Estimates, from a fitted model

Columns: ML-estimated Debye temperature θ_D [K]; ML-estimated formation enthalpy [eV atom⁻¹]; ML-estimated bulk modulus [GPa]; ML-estimated thermal conductivity [W/(m K)]
Nb4FeSi3 is 500 -0.62 201 11.5
B₃Cr₃K₂ is 400 -0.07 55 14.9
BaSiP₂ is 300 -0.88 55 4.03
LiAsO₂ is 340 -1.82 33.7 3.17
Ti₅In₃ is 290 -0.25 103 3.14
tetragonal Sn₄Co (I4₁/acd) is 260 -0.10 80 22.6
cubic ZrNb₂ (Fd-3m) is 200 -0.04 142 15.8
LiFeSb is 260 -0.33 49.5 4.32
CaNiSb is 280 -0.73 67 21.8
HoFeP2 is 390 -1.08 119 9.0
PtAu is 210 0.03 227 124
La3Ni1.7955Te0.0945Sn7 is 250 -0.70 74 14.0
Nb0.8Co0.6Rh0.4Sb (F-43m) is 330 -0.43 143 3.87
Ho₂Tl₂Pb is 150 -0.51 59 15.5
W0.99Be0.01 (P63/mmc) is 380 -0.01 315 123
Nb0.6Zr0.4 (Im-3m) is 210 -0.05 128 16.7
MnSi₄ is 730 -0.19 142 10.6
hexagonal Tb₀.₁₅Y₀.₈₅ (P6₃/mmc) is 220 -0.08 39.7 10.2
MnAlP₂ is 410 -0.57 80 8.6
ClMn₂ is 300 -0.68 42.5 3.30
Li2Os2O7 is 440 -1.41 134 5.6
ErB₂Os₃ is 340 -0.36 274 12.4
Fe5Si0.8As2.2 (I4/mcm) is 350 -0.22 141 3.00
ScNi13 is 450 -0.15 183 56
Fe0.9Cr0.1Ge is 420 -0.12 147 2.74
Ni₃PPr is 330 -0.79 129 11.8
BaPPt₃ is 180 -0.86 115 11.2
Mn₂.₆₆Rh₄.₉₈Ir₀.₀₂B₂ is 350 -0.42 213 13.9
SmPdSb is 260 -1.21 91 1.99
Cu₃Si₅Ge₂ is 410 0.01 102 24.0
orthorhombic SrSb₀.₉₇Sn₀.₀₃ (Pbca) is 210 -1.04 37.7 1.24
NdNi₂Sn is 250 -0.55 95 11.7